Q: What does ML-r²SCAN+rVV10 with HSE06 band edges give for Mg2PN3(100) (Cmc21) covered by NbP(001) (I41md) (remark: this method failed a lab check)?
A: The hole Schottky barrier is 2.57 eV.

Q: What does ML-r²SCAN+rVV10 with HSE06 band edges give for LiCl(100) (Fm-3m) covered by BaAg5(11-21) (P6/mmm) (remark: this method failed a lab check)?
A: The hole Schottky barrier is 4.82 eV.